These notes report only estimates from a machine-learned model of what the named methods would give, not calculations or measurements. Some random noise has been added.

Note on an interstitial Nb atom attached to the vacancy-centred Zn2V cluster in Ge (Fd-3m) (remark: all defects neutral): stepwise interstitial binding energy with ML-estimated HSE06 is 2.2 eV.
Estimated association energy (energy released on pairing, with all species neutral) for a complex of substitutional Ba on the In site and a single O vacancy at nearest-neighbour separation in crystalline InGaZnO4, with Ga and Zn ordered in rows (ML-estimated HSE06): 3.0 eV.
The ML-estimated r2SCAN segregation energy (final minus initial energy as the dopant leaves the semiconductor interior for the best interface site) for the YB2 (relaxed from COD 1510853)/Si(001) interface with the Mg_Si substitutional defect (remark: an idealized interface) is about -2.20 eV.
The entry for the Re(0001)/TiO2(101) (rutile structure) interface after the addition of H impurities at 3.0e14 cm⁻² (remark: not checked against measurements) records the ML-estimated r2SCAN work of separation as 1.31 J/m².
ML-estimated HSE06 puts the pairwise binding energy for the nearest-neighbour pair of the V_O defect and Cl occupying one O site in anatase TiO2 (remark: all defects neutral) at about -0.35 eV.
Estimated relaxed film-substrate work of separation for MoSi2(001) (molybdenum disilicide structure) coated with NiAl(110), with N at a dose of 4.9e14 cm^-2 at the boundary (remark: not checked against measurements) (ML-estimated r2SCAN): 1.9 J/m².
Modelling an interstitial vanadium atom and the Mo interstitial in adjacent positions in the Ge (Fd-3m) lattice with ML-estimated HSE06, one finds that the pair stabilization energy (energy saved by combining two neutral defects into a neutral complex) is 1.9 eV.
Question: For the As-on-Si substitution at the boundary between SiGe(110) and a film of SrSi (remark: an idealized interface), what is the segregation energy in ML-estimated r2SCAN? Answer: -1.4 eV.
Method: ML-estimated r2SCAN; property: relaxed work of adhesion; structure: the Cu(001)/ScB2(10-11) (aluminium diboride structure) interface after the addition of 4.8 atoms of Mg per square nanometre (remark: not checked against measurements); value: about 2.63 J/m2.
The value we adopt for the ML-estimated HSE06 association energy (energy released on pairing, with all species neutral) of Ga occupying one Si site as a nearest neighbour of In on the Ge sublattice in SiGe (F-43m) is about 0.7 eV.
Turning to the Li_i defect placed at the amorphous Lu0.8Ti0.2O1.6-on-Si(001) interface (remark: an idealized interface; a learned potential made the glass), the ML-estimated r2SCAN energy of segregation (dopant at the optimal interface site minus dopant in the semiconductor) amounts to about -2.0 eV.
Based on ML-estimated HSE06, the pairwise binding energy for Be on the Hf sublattice and an interstitial Zn atom side by side in HfSiO4 (remark: all defects neutral) is estimated at 8.5 eV.
The ML-estimated r2SCAN data give the relaxed separation work (lower of the values for leaving the impurity on the film or on the substrate) for Ni(001)/N-ended TaN(11-21) (ε-TaN structure) with 3.8 atoms/nm² of O between film and substrate (remark: not checked against measurements) as 1.64 J/m².
At the ML-estimated HSE06 level, the pair binding energy (neutral charge states, negative if unbound) for the Cu_Zn substitutional defect directly beside the Br-on-Se substitution in zinc-blende ZnSe is 2.5 eV.
